A fitted model's guesses for possibly hypothetical materials:

a GaAs/InGaP (62.5% In) heterostructure on a (001) GaP substrate was studied in ML-HSE06+SOC (remark: this method failed a lab check), where its Ev(GaAs) - Ev(In0.625Ga0.375P) equals 0.44 eV.
a film of Rh(111) on ZrO2(110) (polar orthorhombic hafnia structure) was studied in ML-r²SCAN+rVV10 with HSE06 band edges, where its n-type barrier height equals 2.63 eV.
The (10-10) surface of LaPd5 [P6/mmm] was studied in ML-RPBE, where its adsorption energy of atomic oxygen at the GGA-RPBE level equals -0.92 eV.
A single silver impurity atom in Rh (rhodium metal) was studied in ML-r2SCAN, where its heat of solution with respect to the pure elemental solute equals 1.13 eV.